Estimates, from a fitted model

For each compound: ML-estimated highest phonon frequency [cm⁻¹]; ML-estimated characteristic Debye temperature [kelvin]; ML-estimated volume per atom [Å³/atom]; ML-estimated thermal conductivity [W/(m K)]; ML-estimated tensile modulus [GPa]
GeSO3 981 289 14.89 3.6 40
OC4Bi6 1025 143 22.0 4.8 43
KNi(IO4)F·2H2O 2478 305 11.76 1.2 43
Rb2PtBr6 238 124 31.6 0.65 18
GdDy3Sn3O12 737 468 12.83 2.2 220
CaPdNb2 263 267 19.60 32 110
Mg3As1.85P0.15 337 335 22.8 2.9 69
H4BrO4Cl 3065 208 12.78 1.0 16
La0.92Y0.08Zn2PN4 975 499 12.20 3.8 200
Al4La2O9 891 571 12.13 5.8 190
Zn3PCl3 (Pm-3m) 340 268 22.0 1.4 55
K2YTa2Cl15 380 155 28.2 0.66 17
NdGeO3 724 412 13.60 3.9 140
Ba2ZnWS6 464 239 24.1 0.8 59
NaKAl5 (Ibam) 369 377 23.4 25 57
NbTbSTe4 318 180 27.3 10 53
Hf4CuRh2C2N4 882 373 11.98 10 270
Sr3Pt2O7 627 346 13.53 3.0 140
Cs2Pt0.92Pd0.08Cl6 (Fm-3m) 342 132 29.6 0.71 17
RuAs2O7 910 398 12.30 7.6 100
PtSeO4 827 254 13.35 5.5 68
Tm2Ir2In 224 212 20.5 16 120
Ti2Se3 292 302 20.0 1.7 100
Pd3K2Se2 256 185 23.9 9 42